Machine-learning estimates, not calculations

Within ML-predicted HSE06, Sr occupying one Si site directly beside an interstitial Be atom in quartz (SiO2) (P3221) (remark: shallow levels aren't counted) is found to have a ε(+2/+1) − E_V of 0.59 eV. Substitutional C on the O sublattice next to a Ni interstitial in monoclinic Ga2O3 was studied in ML-estimated HSE06 (remark: shallow levels aren't counted), where its E(+2/+1) − E_VBM equals 2.56 eV. Within surrogate HSE06, a complex of a N atom occupying an O site and Sc substituting for Hf in monoclinic HfO2 (P21/c) is found to have a E_B (neutral) of 1.64 eV. The Cr interstitial in the +2 charge state in GaN (wurtzite) was studied in ML-predicted HSE06, where its migration enthalpy equals 1.43 eV. Within estimated HSE06, the Se_C-Mn_i complex in 3C-SiC is found to have a complex binding energy, Se_C(+2) + Mn_i(+1) → Se_C–Mn_i(+3) of -0.98 eV. Lu on Al's site next to interstitial Mn in corundum (Al2O3) was studied in surrogate HSE06, where its binding energy associated with Lu_Al(0) + Mn_i(+4) → Lu_Al–Mn_i(+4) equals 0.16 eV. Within estimated HSE06, the Si_Al-C_i pair in wurtzite AlN (remark: shallow levels aren't counted) is found to have a CBM-referenced depth of ε(+2/+1) of 4 eV. The first-neighbour pair formed by Be at a site normally held by Zr and Ga occupying one Zr site in monoclinic ZrO2 (P21/c) was studied in ML-predicted HSE06 (remark: shallow levels aren't counted), where its transition level above valence band (-1/-3) equals 1.88 eV.